Estimated by a model fitted to DFT

ML-r²SCAN+rVV10 run on R-3c GaBO3(10-11) on F-43m CdTe(110) finished: work of separation = 0.42 J/m²
ML-r²SCAN+rVV10 run on ScSb(100) [Fm-3m] deposited on AcOBr(001) [P4/nmm] (remark: this method failed a lab check: work of separation) finished: work of separation = 0.62 J/m²
ML-r²SCAN+rVV10 run on Pa(110) [I4/mmm] deposited on IrSi(010) [Pnma] finished: work of separation = 4.87 J/m²
ML-r²SCAN+rVV10 run on P63/mmc Zr(0001) on Fm-3m NaI(100) (remark: this method failed a lab check: work of separation) finished: work of separation = 0.62 J/m²
ML-r²SCAN+rVV10 run on Tm(0001) [P6₃/mmc] deposited on Nb₄O₅(101) [P4₂/nmc] finished: work of separation = 3.41 J/m²
ML-r²SCAN+rVV10 run on Nb(110) [Im-3m] deposited on PrHg(100) [Pm-3m] finished: work of separation = 2.68 J/m²
ML-r²SCAN+rVV10 run on HfTe₅(010) [Cmcm] deposited on PrNbO₄(22-1) [C2/c] (remark: this method failed a lab check: work of separation) finished: work of separation = 0.37 J/m²
ML-r²SCAN+rVV10 run on YbHg(110) [Pm-3m] deposited on VIr₃(100) [Pm-3m] finished: work of separation = 3.44 J/m²